Predictions of a model fitted to DFT for real and hypothetical materials

When CoH4Br3N (P1) is calculated with ML-r2SCAN+U+rVV10 shifted to the HSE06 gap, the refractive index at long wavelengths is 1.81.
We ran ML-r2SCAN on the (10-10) surface of In5O8 (P63mc) and found that its tensile surface stress averaged over directions is 0.77 N/m.
We ran ML-r2SCAN on Mn4Zn3Ir4Au6 (P6322) and found that its reflectance (450 nm) is 53.8 %.
We ran ML-r2SCAN on tetragonal Ca2 Fe3 Ga4 Pd1 (#115) and found that its highest plasma frequency is 3.22 eV.